These calculated values have been blurred a little, so none is exact.

If you need the migration barrier in all three dimensions for migration of the boron interstitial in α-quartz SiO<sub>2</sub> (P3<sub>2</sub>21, #154, 1- charge state) (remark: The r2SCAN search in the smaller supercell gave a path whose top lies 0.4 eV above this path's highest saddle in that same cell), approximate HSE06 gives about 2.54 eV.
This section concerns H as an interstitial at the interface of In0.25Ga0.75As on GaAs(001) (1.56×10¹⁴ per cm²), whose segregation energy E<sub>seg</sub> from the In<sub>0.25</sub>Ga<sub>0.75</sub>As interior in approximate r²SCAN is 0.09 eV.
At the approximate HSE06 level, the pairing energy for B<sub>Si</sub> (q = -1) + Li<sub>i</sub> (q = -1) ⇌ (B<sub>Si</sub>–Li<sub>i</sub>) (q = -2) (energy cost of separating the pair) for a lithium–boron defect pair (Li<sub>i</sub>–B<sub>Si</sub>) in α-quartz SiO<sub>2</sub> (P3<sub>2</sub>21, #154) (remark: the host may rearrange around B_Si–Li_i(-2); some electrons of B_Si–Li_i(-2) may be the host's own; B_Si–Li_i(-2) may not be converged; the host may rearrange around Li_i(-1)) is -0.32 eV.
Method: approximate HSE06; property: E<sub>rel</sub> (As site, In<sub>0.5</sub>Al<sub>0.5</sub>As interior, main interface site = 0); structure: the Bi-on-As substitutional defect at the interface of In<sub>0.5</sub>Al<sub>0.5</sub>As on (001)-oriented In<sub>0.5</sub>Ga<sub>0.5</sub>As (1.44×10¹⁴/cm²); value: about 0.10 eV.
Approximate HSE06 predicts the trap level E<sub>t</sub> − E<sub>v</sub> (3+/1+) for a hydrogen–carbon defect pair (H<sub>i</sub>–C<sub>O</sub>) in monoclinic ZrO<sub>2</sub> (P2<sub>1</sub>/c, #14) to be 2.65 eV.
The value we adopt for the approximate LDA (Quantum ESPRESSO, on a learned potential's structure, mesh ang: 48) E<sub>seg</sub> per defect of the Cu Σ11(113) grain boundary with O at interstitial site 1 is -0.70 eV.
Within the approximate PBE0 approximation, the trap level E<sub>t</sub> − E<sub>v</sub> (1+/0) for a sulfur–carbon defect pair (S<sub>N</sub>–C<sub>N</sub>) in cubic BN (F-43m, #216) takes the value 0.56 eV.
The approximate r²SCAN number for the E<sub>seg</sub> per defect of a (11-22) grain boundary in ruthenium with interstitial carbon at both site 2 and site 3 is about -0.89 eV.
Using approximate HSE06 + spin-orbit coupling, we find that the CBO (second layer relative to the first layer) for In0.75Ga0.25As/In0.25Al0.3125Ga0.4375Sb on InAs(110) is about 1.06 eV.
